Machine-learning estimates for possibly hypothetical materials.

ML-r2SCAN gives the dilute limit of Au doping in V in Im-3m a heat of solution ΔH_sol from the pure element of -0.63 eV.
ML-r²SCAN+rVV10 gives amorphous Ta₀.₆₉P₀.₁₆Nb₀.₁₅Ox (remark: a learned potential made the glass) a density ρ of 6.09 g/cm3.
ML-r²SCAN+rVV10 gives the germanium nitride (10-10) [P31c]/PrSF (001) [P4/nmm] interface (remark: this method failed a lab check) a work of separation W_sep of 1.08 J/m2.
ML-HSE06 with spin–orbit coupling gives the Si₀.₁₂₅Ge₀.₇₅Sn₀.₁₂₅–ZnₓCd₁₋ₓS (x = 0.5625) heterointerface, strained to Ge (110) (remark: this method failed a lab check) a conduction band offset (second layer relative to the first layer) of -0.09 eV.
ML-r²SCANh gives AgBOF₂ in P2₁/c a predicted VBM–CBM gap of 3.73 eV.
ML-r2SCAN predicts that a Mn₄SiTe₂(101) slab in I-42d has a γ_surf of 0.43 J/m2.
ML-r²SCAN+rVV10 with HSE06 band edges predicts that NaInSe₂ (10-14) [R-3m] on Sr₂ZnN₂ (001) [I4/mmm] has a valence band offset (film relative to the substrate) of -1.33 eV.
ML-r2SCAN predicts that Sr₂GeS₄ in P2₁/c (remark: without LO-TO splitting) has a maximum zone-center phonon frequency (no LO-TO splitting) of 417 cm^-1.